Machine-learning estimates, not calculations

A Co interstitial beside Zn replacing an In atom in bixbyite In2O3 was studied in ML-estimated HSE06, where its binding energy of the complex formed via Zn_In(-1) + Co_i(+2) → Zn_In–Co_i(+1) equals 1.39 eV.

Within estimated HSE06, the Hf_Al-Na_i complex in θ-Al2O3 is found to have a binding energy with pair and constituents neutral of 1.86 eV.

Within ML-predicted HSE06, the 1NN complex of the O vacancy with an interstitial K atom in ceria (CeO2) is found to have a binding energy with the Fermi level at mid-gap of 0.06 eV.

Li on Ga's site next to Si on As's site in cubic GaAs was studied in surrogate HSE06, where its complex binding energy for total charge -3 equals -1.1 eV.

Be on Al's site next to Mo on Al's site in wurtzite AlN was studied in ML-estimated HSE06, where its binding energy (positive if they attract) (Be_Al(-1) + Mo_Al(+3) → Be_Al–Mo_Al(+2)) equals 1.63 eV.

The As_C-N_i pair in diamond was studied in estimated HSE06 (remark: shallow levels aren't counted), where its +2/+1 charge-state transition energy above the VBM equals 0.45 eV.

Within surrogate HSE06, the interstitial Br atom carrying total charge -1 in hexagonal La2O3 is found to have an energy barrier for diffusion (excluding formation) of 0.92 eV.

Within surrogate HSE06, a copper atom at an interstitial site beside substitutional fluorine on the oxygen sublattice in HfZrO4 (Pc) (an ordered alloy) (remark: shallow levels aren't counted) is found to have a ε(+3/+2) measured down from the conduction band edge of 3.47 eV.

Within ML-predicted HSE06, the 1NN complex of Ge on the Si sublattice with the Mn_i defect in diamond cubic Si (remark: shallow levels aren't counted) is found to have a ε(+2/+1) referenced to the valence band edge of 0.34 eV.

Li on Zn's site next to Mg on In's site in InGaZnO4 (P2/m) (an ordered alloy) was studied in ML-HSE06 (remark: shallow levels aren't counted), where its energy of the 0/-1 transition above the valence band top equals 0.61 eV.

Zr on Ga's site next to interstitial vanadium (V, which isn't a vacancy) in zinc-blende GaSb (F-43m) was studied in ML-HSE06, where its association energy for EF = Ev + Eg/2 (positive = bound) equals 0.01 eV.

Interstitial Cu next to interstitial Mn in germanium was studied in ML-predicted HSE06, where its energy released by the reaction Cu_i(+1) + Mn_i(+1) → Cu_i–Mn_i(+2) equals 0.15 eV.

The nearest-neighbour pair of the C_Y substitutional defect and the H interstitial in bixbyite Y2O3 was studied in ML-estimated HSE06, where its reaction energy gain for C_Y(-3) + H_i(-1) → C_Y–H_i(-4) equals 0.87 eV.

Within ML-estimated HSE06, a nearest-neighbor pair of an O atom at an interstitial site and substitutional Re on the Hf sublattice in monoclinic HfO2 (remark: shallow levels aren't counted) is found to have a E(+3/+1) − E_VBM of 1.52 eV.

The interstitial Sr atom in the +2 charge state in LaAlO3 (R-3c) (rhombohedral) was studied in surrogate HSE06, where its migration barrier equals 1.63 eV.

Within estimated HSE06, a complex of a potassium atom occupying a gallium site and rhenium in place of one gallium atom in wurtzite GaN (remark: shallow levels aren't counted) is found to have a +2/+1 thermodynamic level (from VBM) of 0.34 eV.

Within estimated HSE06, Al at a Zr site next to a Co interstitial in monoclinic ZrO2 is found to have a binding energy (positive if they attract) (between neutral defects) of 3.92 eV.

Sr on the In site paired with a V_In vacancy in CuAu-I ordered InGaAs2 (an ordered alloy) was studied in surrogate HSE06, where its binding energy (positive if they attract) (Fermi level at mid-gap) equals 0.33 eV.

A complex of the Ag-on-Si substitution and a single Ni interstitial at nearest-neighbour separation in sinoite (Si2N2O) was studied in estimated HSE06, where its reaction energy gain for Ag_Si(0) + Ni_i(+1) → Ag_Si–Ni_i(+1) equals 1.85 eV.

Diffusing Mn interstitials with charge +1 in zinc-blende GaP was studied in surrogate r2SCAN, where its migration energy equals 0.54 eV.

Within surrogate HSE06, a nearest-neighbor pair of substitutional scandium on the tungsten sublattice and cadmium substituting for tungsten in 2H-WS2 (P63/mmc) (remark: shallow levels aren't counted) is found to have a -2/-3 thermodynamic level below the CBM of 0.05 eV.

Within ML-predicted HSE06, Nb in place of one Ge atom next to W substituting for Ge in rutile GeO2 is found to have a binding energy in the neutral charge state of 0.43 eV.

Within ML-predicted HSE06, a nearest-neighbor pair of the N vacancy and Li at a Si site in β-Si3N4 (remark: shallow levels aren't counted) is found to have a transition level above valence band (0/-2) of 1.83 eV.

Within surrogate HSE06, a F atom occupying a Ca site next to Si in place of one F atom in CaF2 (Fm-3m) (remark: shallow levels aren't counted) is found to have a -3/-4 level relative to the VBM of 7.37 eV.